Surrogate-model predictions

According to ML-r2SCAN, interstitial W, q = 0 in Al2O3 [C2/m] (θ-phase) has a migration barrier of 0.82 eV.
According to surrogate r2SCAN, vacancy-mediated Fe diffusion in SiC [F-43m] (3C, on Si's site, paired with a vacancy of Si, charge 0) has a migration barrier of 4.61 eV.
According to surrogate r2SCAN, the interstitial Mo atom in the +4 charge state in rutile SnO2 has a rate-limiting migration barrier of 1.37 eV.
At the estimated r2SCAN level, Nb_i in the +3 charge state in ZrO2 (monoclinic) shows an energy barrier for diffusion (excluding formation) of 2.33 eV.
At the surrogate r2SCAN level, Te migration by the vacancy mechanism in C [Fd-3m] (diamond-cubic, on C's site, paired with a vacancy of C, charge -2) shows a migration barrier of 9.77 eV.
According to ML-predicted HSE06, vacancy-mediated Ge_Zn (V_Zn partner) in the 0 charge state in ZnTe (zinc-blende) has a migration barrier of 1.79 eV.